Compound & Symmetry & System & Theory & Remark & Result \\
\hline
tetragonal praseodymium zinc hafnium oxide Pr$_{2}$Zn$_{2}$HfO$_{7}$ (201) & P-42$_{1}$m & from the bulk band edges & ML-r2SCAN & 4f levels left out & ionization potential 5.79 eV \\
cubic BaO(100)/rhombohedral Al$_{2}$O$_{3}$(01-12) heterojunction, coincidence cell 3 & - & - & ML-r2SCAN+rVV10 with HSE06 band edges & - & valence offset (film less substrate) 1.04 eV \\
Au6Ge5 & Cmm2 & (132) surface & ML-r2SCAN & - & surface energy 0.60 J/m² \\
tetragonal praseodymium copper rhodium arsenide PrCuRhAs$_{2}$ (112) & P4/nmm & - & ML-r2SCAN & - & adsorption energy of S by r2SCAN -1.25 eV \\
rhombohedral silver telluride AgTe & R-3m & - & ML-r2SCAN+rVV10 & - & plasma frequency 5.23 eV \\
monoclinic In3 S2 Sb1 & Cc & - & ML-r2SCAN+rVV10 & - & hole mass 0.65 m_e \\
In0.0625Al0.6875Ga0.25As/GaAs on GaAs(001) & - & - & ML-HSE06 + SOC & this method failed a lab check & hole barrier from the first layer into the second -0.37 eV \\
V5Pb2Si2 & I4/mmm & - & ML-r2SCAN+rVV10 & - & estimated band gap 0.00 eV \\
TaSn$_{2}$/α-Ga$_{2}$O$_{3}$(0001) metal-semiconductor junction & - & - & ML-r2SCAN with HSE06 band edges & this method failed a lab check & electron barrier 1.13 eV \\
alpha-lithium praseodymium double tungstate (001) & - & - & ML-r2SCAN+rVV10 & - & surface energy 0.64 J/m² \\
Ga4As4H4IBr3 & Pm & - & ML-HSE06 & - & estimated band gap 1.66 eV \\
rhombohedral O6 Sb1 Y1 Zn2 & R3 & - & ML-r2SCAN & - & estimated band gap 3.05 eV \\
amorphous Ta56Al30Ni14 oxide & - & - & ML-r2SCAN+rVV10 & a learned potential made the glass & formation energy -2.96 eV/atom \\
crystalline Ti3CoN4 on amorphous ZrO2 & - & - & ML-r2SCAN & a learned potential made the glass; this method failed a lab check & effective work function 3.76 eV \\
rhombohedral scandium zirconium sulfide Sc$_{2}$Zr$_{3}$S$_{9}$ & R-3m & - & ML-GW (G₀W₀@r2SCAN) & - & estimated band gap 2.13 eV \\
tetragonal manganese indium iodide MnIn$_{2}$I$_{4}$ & I-42m & - & ML-r2SCAN+U+rVV10 & - & hole mass 0.93 m_e \\
tetragonal Ba2 O20 Pt1 Si8 & I422 & - & ML-r2SCAN & - & electronic permittivity 2.68 \\
La(111) on Ta2O5(111) (B-type pentoxide structure) & - & - & ML-r2SCAN+rVV10 with HSE06 band edges & - & electron barrier 0.53 eV \\
tetragonal O8 Si1 Zr3 & I-42m & Al$_{\mathrm{Si}}$ center, at the allowed chemical potentials that minimize its formation energy & ML-r2SCAN with HSE06 band edges & further charges may be stable & formation energy with Fermi level in mid gap -0.30 eV \\
Tl$_{3}$Y/a-HfSiO$_{4}$ gate stack, with 2 O/nm² at the interface & - & - & ML-r2SCAN & a learned potential made the glass; this method failed a lab check & effective work function 4.10 eV \\
Hg2BeSe3 & Cmc21 & - & ML-r2SCANh & - & static permittivity 15.8 \\
monoclinic radium lanthanum cobalt oxide RaLaCo$_{2}$O$_{5}$ & C2/m & - & ML-r2SCAN+U & - & energy of formation -2.32 eV per atom \\
orthorhombic Ho2 S2 Te1 (013) & Immm & - & ML-r2SCAN & - & adsorption energy of NO by r2SCAN 0.42 eV \\
monoclinic Ag6 S6 Si2 Te3 Ti1 & C2/m & - & ML-r2SCANh & - & energy of formation -0.48 eV per atom \\